{"compound": "Al0.0625Ga0.9375As0.5Sb0.5/Al0.6875Ga0.3125As heterojunction on a (001) Al0.25Ga0.75As substrate", "method": "ML-HSE06 + spin-orbit coupling", "remark": "this method failed a lab check", "electron barrier from the first layer into the second [eV]": 0.02}
{"compound": "Al0.9375Ga0.0625Sb/GaAs0.5625Sb0.4375 heterojunction on a (001) GaSb substrate", "method": "ML-HSE06 + spin-orbit coupling", "remark": "this method failed a lab check", "electron barrier from the first layer into the second [eV]": -0.95}
{"compound": "Al0.8125Ga0.1875As0.5625P0.4375/In0.5625Al0.125Ga0.3125P heterojunction on a (001) GaAs substrate", "method": "ML-HSE06 + spin-orbit coupling", "remark": "this method failed a lab check", "electron barrier from the first layer into the second [eV]": 0.17}
{"compound": "In0.4375Al0.375Ga0.1875As/GaAs heterojunction on a (001) GaAs substrate", "method": "ML-HSE06 + spin-orbit coupling", "remark": "this method failed a lab check", "electron barrier from the first layer into the second [eV]": 0.00}
{"compound": "In0.3125Al0.6875As/AlAs0.5Sb0.5 on GaAs(001)", "method": "ML-HSE06 + spin-orbit coupling", "remark": "this method failed a lab check", "electron barrier from the first layer into the second [eV]": -0.17}
{"compound": "GaAs0.5625P0.4375/Al0.625Ga0.375P0.75Sb0.25 on GaAs(001)", "method": "ML-HSE06 + spin-orbit coupling", "remark": "this method failed a lab check", "electron barrier from the first layer into the second [eV]": -0.21}
{"compound": "In0.3125Al0.6875As0.375P0.625/In0.25Al0.125Ga0.625P heterojunction on a (001) GaAs substrate", "method": "ML-HSE06 + spin-orbit coupling", "remark": "this method failed a lab check", "electron barrier from the first layer into the second [eV]": 0.10}
{"compound": "In0.375Ga0.625As0.5625P0.4375/In0.6875Ga0.3125As on GaAs(001)", "method": "ML-HSE06 + spin-orbit coupling", "remark": "this method failed a lab check", "electron barrier from the first layer into the second [eV]": -0.43}
{"compound": "CdSe/ZnSe0.3125Te0.6875 heterojunction on a (001) CdTe substrate", "method": "ML-HSE06 + spin-orbit coupling", "remark": "this method failed a lab check", "electron barrier from the first layer into the second [eV]": 0.68}
{"compound": "In0.6875Al0.3125As0.5625P0.4375/AlAs0.6875P0.3125 heterojunction on a (001) InP substrate", "method": "ML-HSE06 + spin-orbit coupling", "remark": "this method failed a lab check", "electron barrier from the first layer into the second [eV]": 0.02}
{"compound": "In0.3125Al0.6875As0.125P0.875/In0.3125Al0.25Ga0.4375As0.3125Sb0.6875 heterojunction on a (001) GaAs substrate", "method": "ML-HSE06 + spin-orbit coupling", "remark": "this method failed a lab check", "electron barrier from the first layer into the second [eV]": 0.05}
{"compound": "Al0.9375Ga0.0625Sb/Al0.625Ga0.375Sb heterojunction on a (001) InP substrate", "method": "ML-HSE06 + spin-orbit coupling", "remark": "this method failed a lab check", "electron barrier from the first layer into the second [eV]": 0.04}
{"compound": "AlAs0.5625Sb0.4375/InAs0.375P0.625 heterojunction on a (001) GaAs substrate", "method": "ML-HSE06 + spin-orbit coupling", "remark": "this method failed a lab check", "electron barrier from the first layer into the second [eV]": -0.40}
{"compound": "In0.3125Ga0.6875As/Al0.6875Ga0.3125P heterojunction on a (001) GaAs substrate", "method": "ML-HSE06 + spin-orbit coupling", "remark": "this method failed a lab check", "electron barrier from the first layer into the second [eV]": 0.13}
{"compound": "Al0.3125Ga0.6875As0.75P0.25/AlAs0.3125P0.6875 heterojunction on a (110) Ge substrate", "method": "ML-HSE06 + spin-orbit coupling", "remark": "this method failed a lab check", "electron barrier from the first layer into the second [eV]": -0.43}
{"compound": "AlP/In0.3125Ga0.6875P heterojunction on a (001) GaAs substrate", "method": "ML-HSE06 + spin-orbit coupling", "remark": "this method failed a lab check", "electron barrier from the first layer into the second [eV]": 0.56}
{"compound": "Al0.25Ga0.75N/Cd0.0625Zn0.9375O heterojunction on a (0001) AlN substrate", "method": "ML-HSE06 + spin-orbit coupling", "remark": "this method failed a lab check", "electron barrier from the first layer into the second [eV]": -0.91}
{"compound": "AlSb/In0.5Al0.5As0.375P0.625 heterojunction on a (001) Al0.3125Ga0.6875As substrate", "method": "ML-HSE06 + spin-orbit coupling", "remark": "this method failed a lab check", "electron barrier from the first layer into the second [eV]": 0.25}
{"compound": "GaN/In0.3125Al0.625Ga0.0625N heterojunction on a (0001) GaN substrate", "method": "ML-HSE06 + spin-orbit coupling", "remark": "this method failed a lab check", "electron barrier from the first layer into the second [eV]": -0.25}
{"compound": "In0.625Al0.375P/Si heterojunction on a (110) Ge substrate", "method": "ML-HSE06 + spin-orbit coupling", "remark": "this method failed a lab check", "electron barrier from the first layer into the second [eV]": -0.51}
{"compound": "In0.5Al0.5As/In0.3125Al0.6875As heterojunction on a (001) In0.125Ga0.875As substrate", "method": "ML-HSE06 + spin-orbit coupling", "remark": "this method failed a lab check", "electron barrier from the first layer into the second [eV]": 0.21}
{"compound": "Zn0.4375Cd0.5625Se/Hg0.25Mg0.75S0.9375Te0.0625 heterojunction on a (001) InP substrate", "method": "ML-HSE06 + spin-orbit coupling", "remark": "this method failed a lab check", "electron barrier from the first layer into the second [eV]": 0.24}
{"compound": "AlAs0.4375P0.5625/In0.3125Al0.5625Ga0.125As on InP(001)", "method": "ML-HSE06 + spin-orbit coupling", "remark": "this method failed a lab check", "electron barrier from the first layer into the second [eV]": 0.25}
{"compound": "AlAs0.875P0.125/GaAs0.875Sb0.125 on GaAs(001)", "method": "ML-HSE06 + spin-orbit coupling", "remark": "this method failed a lab check", "electron barrier from the first layer into the second [eV]": -0.06}